Rough figures, taken from calculations and perturbed at random

Crystal & Symmetry & Case & Functional & Remark & Result \\
\hline
HfZrO4 & Pc & W on Hf's site next to Y on Hf's site, an ordered alloy & approximate DFT-HSE06 & - & transition level below conduction band (0/-1) 2.19 eV \\
Si & - & C$_\text{Si}$–Na$_\text{i}$ complex & approximate DFT-HSE06 & the host may rearrange around C_Si–Na_i(-1) & binding energy (positive if they attract) (Fermi level at the conduction band's bottom) 0.11 eV \\
C & Fd$\bar{3}$m, cubic & Mg$_\text{C}$–V$_\text{C}$ complex & approximate DFT-HSE06 & Mg_C–v_C(-3) may not be converged & transition level above valence band (-2/-3) 4.52 eV \\
GaN & - & Li$_\text{Ga}$–S$_\text{N}$ complex & approximate DFT-HSE06 & - & binding energy (positive if they attract) (Fermi level at the conduction band's bottom) 1.83 eV \\
C-type Y$_{2}$O$_{3}$ & - & Ge$_\text{Y}$–Si$_\text{Y}$ complex & approximate DFT-HSE06 & - & transition level above valence band (+2/0) 3.5 eV \\
β-Si3N4 & P63/m & C on Si's site next to Ti on Si's site & approximate DFT-HSE06 & some electrons of C_Si–Ti_Si(-4) may be the host's own; C_Si–Ti_Si(-4) may not be converged & transition level above valence band (-3/-4) 5.08 eV \\
beta-Ga$_{2}$O$_{3}$ & C2/m, monoclinic & Zn$_\text{Ga}$–Zr$_\text{Ga}$ complex & approximate DFT-HSE06 & - & binding energy (positive if they attract) (between neutral defects) 3.63 eV \\
α-Al$_{2}$O$_{3}$ & - & V$_\text{O}$–V$_\text{O}$ complex & approximate DFT-HSE06 & - & transition level above valence band (+4/+2) 2.87 eV \\
wurtzite ZnO & P63mc & Mg on Zn's site next to Sn on Zn's site & approximate DFT-HSE06 & - & binding energy (positive if they attract) (Mg_Zn(0) + Sn_Zn(+2) → Mg_Zn–Sn_Zn(+2)) -0.04 eV \\
polar orthorhombic HfO$_{2}$ & Pca2$_{1}$, orthorhombic & migration of the Si$_\text{Hf}$–V$_\text{Hf}$ pair, q=-4 & approximate DFT-r2SCAN & - & migration barrier (along [1 0 0]) 3.48 eV \\
bulk 2H-WSe$_{2}$ & P6$_{3}$/mmc, hexagonal & Pt$_\text{i}$ migration, q=0 & approximate DFT-r2SCAN & - & migration barrier (within the (0 0 1) plane) 1.17 eV \\
MgO & - & F$_\text{O}$–H$_\text{i}$ complex & approximate DFT-HSE06 & - & transition level above valence band (+2/0) 4.43 eV \\
4H-SiC & P63mc & Mg on Si's site next to Si on C's site & approximate DFT-HSE06 & - & transition level above valence band (+3/0) 1.72 eV \\
quartz (SiO$_{2}$) & P3$_{2}$21, trigonal & F$_\text{i}$–H$_\text{i}$ complex & approximate DFT-HSE06 & - & transition level above valence band (+1/0) 0.31 eV \\
AlN & - & Si$_\text{Al}$–N$_\text{i}$ complex & approximate DFT-HSE06 & the host may rearrange around Si_Al–N_i(-2) & transition level above valence band (0/-2) 4.88 eV \\
m-ZrO$_{2}$ & - & Cl$_\text{O}$–H$_\text{i}$ complex & approximate DFT-HSE06 & - & transition level above valence band (+4/+2) 0.15 eV \\
GaAs & - & Be$_\text{Ga}$–V$_\text{As}$ complex & approximate DFT-HSE06 & v_As can rearrange into a lower defect & binding energy (positive if they attract) (Be_Ga(-1) + v_As(+1) → Be_Ga–v_As(0)) 0.52 eV \\
ZnGaInO$_{4}$ & P2/m, monoclinic & Si$_\text{Ga}$–V$_\text{In}$ complex, ordered arrangement of the alloy atoms & approximate DFT-HSE06 & Si_Ga–v_In can rearrange into a lower defect & transition level above valence band (-1/-2) 0.83 eV \\
cubic In$_{2}$O$_{3}$ & - & W$_\text{In}$–O$_\text{i}$ complex & approximate DFT-HSE06 & - & binding energy (positive if they attract) (W_In(+3) + O_i(0) → W_In–O_i(+3)) 0.63 eV \\
tetragonal TiSrO$_{3}$ & I4/mcm, tetragonal & Mg$_\text{i}$ migration, q=+2 & approximate DFT-r2SCAN & - & migration barrier (in all three dimensions) 0.39 eV \\
Ge & - & In$_\text{Ge}$–Si$_\text{Ge}$ complex & approximate DFT-HSE06 & - & binding energy (positive if they attract) (In_Ge(-1) + Si_Ge(0) → In_Ge–Si_Ge(-1)) -0.1 eV \\
h-BN & - & C$_\text{N}$–V$_\text{B}$ complex & approximate DFT-HSE06 & C_N–v_B can rearrange into a lower defect & transition level above valence band (-1/-2) 3.61 eV \\
CuAu-type GaInAs$_{2}$ & - & S$_\text{As}$–V$_\text{As}$ complex, ordered arrangement of the alloy atoms & approximate DFT-HSE06 & - & binding energy (positive if they attract) (between neutral defects) 0.06 eV \\